Estimates, from a fitted model

For each compound: ML-estimated electron effective mass [m₀]; ML-estimated bulk modulus K [gigapascals]; ML-estimated Young's modulus [GPa]
Na₀.₅₄Ag₀.₄₆Br (sodium silver bromide) = 0.331 27 25
Ca3ScInO6 = 0.51 130 160
MgGeP₂ = 0.372 71 90
La₂CuZrO₆ (lanthanum copper zirconium oxide) = 3.29 130 170
BBr₀.₅Cl₀.₅ [No. 137] = 0.99 13 19
NBr₃ = 2.16 8.0 13
YGaCu₃O₆ (yttrium gallium copper oxide) = 2.90 130 140
CaNdGaO₄ (calcium neodymium gallium oxide) = 0.51 130 160
LaPtSCl3 = 2.78 37 35
KCdSb (potassium cadmium antimonide) = 0.093 25 35
Tl0.95Fe0.06Co1.8Se2 = 1.75 39 48
MgAl₂SnSe₆ (magnesium aluminum tin selenide) = 0.306 33 44
BiTeF = 0.227 36 34
K₂Zn₂Se₃ (potassium zinc selenide) = 0.223 30 39
Ho₂Tm₉La₃S₂₁ (holmium thulium lanthanum sulfide) = 0.84 78 90
BiSeCl [No. 186] = 0.310 30 32